Calculated results with some random noise added

* HfO2 (P21/c), La in interstitial configuration carrying total charge +3, monoclinic: approximate r2SCAN (remark: In r2SCAN a form with the displaced host atom further from the guest, or the host further rearranged, lies up to 0.1 eV below the lowest compact form) hopping barrier for long-range diffusion (along [1 1 0]) 2.23 eV
* GaN (P63mc), Fe interstitial carrying total charge +1, wurtzite, unpaired electrons: 3: approximate r2SCAN migration barrier (within the (0 0 1) plane) 1.24 eV
* α-Al2O3, Ga_Al substitution beside calcium substituting for aluminum: approximate HSE06 (0/-1) level measured from the valence band maximum 1.73 eV